Machine-learning estimates, not calculations

| Crystal | Method | Work of separation [J/m²] |
|---|---|---|
| orthorhombic In4Se3(100)/orthorhombic K2PtS2(001) interface | ML-predicted r²SCAN+rVV10 | 0.4 |